Surrogate-model predictions (not calculations):

Calculations on a Na(110) (Im3̄m)/NaAlF₄(010) (Cmcm) stack with ML-r2SCAN+rVV10 (remark: this method failed a lab check) yield a work of separation of 0.21 J/m².

Calculations on P21/c MoO2(010) on F-43m SiGe(110) with ML-r2SCAN+rVV10 (remark: this method failed a lab check) yield a work of separation of 1.83 J/m².

Calculations on a Cu(100) (Fm3̄m)/PbS(100) (Fm3̄m) stack with ML-r2SCAN+rVV10 (remark: this method failed a lab check) yield a work of separation of 1.29 J/m².

With ML-r2SCAN+rVV10, we obtain for a MgAl₂C₂(101̄1) (P3̄m1)/CaMg₂Bi₂(0001) (P3̄m1) stack (remark: this method failed a lab check) a work of separation of 0.99 J/m².

Calculations on Immm CsS(101) on P-1 CaGe2O5(10-1) with ML-r2SCAN+rVV10 (remark: this method failed a lab check) yield a work of separation of 0.71 J/m².

Calculations on a HfO₂(010) (Pbca)/ZrSi(010) (Cmcm) stack, lattice match 3 with ML-r2SCAN+rVV10 (remark: this method failed a lab check) yield a work of separation of 1.94 J/m².

Calculations on a SiO₂(110) (I4̄2d)/BaSi₂O₅(100) (Pnma) stack with ML-r2SCAN+rVV10 (remark: this method failed a lab check) yield a work of separation of 1.35 J/m².

With ML-r2SCAN+rVV10, we obtain for a KLaS₂(101̄4) (R3̄m)/Sr₃Sn₂O₇(100) (Cmcm) stack (remark: this method failed a lab check) a work of separation of 0.94 J/m².

With ML-r2SCAN+rVV10, we obtain for a SrHfO₃(010) (Pnma)/Mg₄Ta₂O₉(0001) (P3̄c1) stack (remark: this method failed a lab check) a work of separation of 2.23 J/m².

Calculations on P63/mmc AuSn(0001) on Pcca BiGaO3(001) with ML-r2SCAN+rVV10 (remark: this method failed a lab check) yield a work of separation of 0.80 J/m².

Calculations on C2/m Lu2Si2O7(010) on Fm-3m BaSe(100) with ML-r2SCAN+rVV10 (remark: this method failed a lab check) yield a work of separation of 1.02 J/m².

With ML-r2SCAN+rVV10, we obtain for a SrZrO₃(001) (Pnma)/CuBSe₂(101) (I4̄2d) stack (remark: this method failed a lab check) a work of separation of 1.06 J/m².

With ML-r2SCAN+rVV10, we obtain for a CaF₂(111) (Fm3̄m)/Sr₂Ta₂O₇(010) (Cmcm) stack (remark: this method failed a lab check) a work of separation of 0.74 J/m².

With ML-r2SCAN+rVV10, we obtain for a PdAs₂(110) (Pa3̄)/SrN₆(011) (Fddd) stack (remark: this method failed a lab check) a work of separation of 0.42 J/m².

Calculations on a ZrSiO₄(110) (I4₁/amd)/BeTe(110) (F4̄3m) stack with ML-r2SCAN+rVV10 (remark: this method failed a lab check) yield a work of separation of 0.77 J/m².

Calculations on F-43m ZnS(100) on Im-3m Mo(110) with ML-r2SCAN+rVV10 (remark: this method failed a lab check) yield a work of separation of 2.71 J/m².

Calculations on an AlP(110) (F4̄3m)/WO₃(001) (P4/nmm) stack with ML-r2SCAN+rVV10 (remark: this method failed a lab check) yield a work of separation of 1.03 J/m².

With ML-r2SCAN+rVV10, we obtain for an Ag₂SO₄(011) (Fddd)/NdN(100) (Fm3̄m) stack (remark: this method failed a lab check) a work of separation of 1.32 J/m².

Calculations on a CaZrO₃(001) (Pnma)/AlAsO₄(011̄2) (P3₁21) stack with ML-r2SCAN+rVV10 (remark: this method failed a lab check) yield a work of separation of 1.88 J/m².

Calculations on a CdZnTe₂(001) (P4̄m2) [zincblende (100)]/NbO(100) (Pm3̄m) stack, lattice match 2 with ML-r2SCAN+rVV10 (remark: this method failed a lab check) yield a work of separation of 1.86 J/m².

Calculations on a RuO₂(110) (P4₂/mnm)/ZrSi₂(010) (Cmcm) stack with ML-r2SCAN+rVV10 (remark: this method failed a lab check) yield a work of separation of 4.04 J/m².

Calculations on Pnma IrSi(010) on P-43m Cu3TaTe4(110) with ML-r2SCAN+rVV10 (remark: this method failed a lab check) yield a work of separation of 1.27 J/m².

Calculations on a Li(100) (Im3̄m)/SrN₆(011) (Fddd) stack with ML-r2SCAN+rVV10 (remark: this method failed a lab check) yield a work of separation of 0.94 J/m².

With ML-r2SCAN+rVV10, we obtain for a HfO₂(101̄) (P2₁/c)/AgAlTe₂(110) (I4̄2d) stack (remark: this method failed a lab check) a work of separation of 0.97 J/m².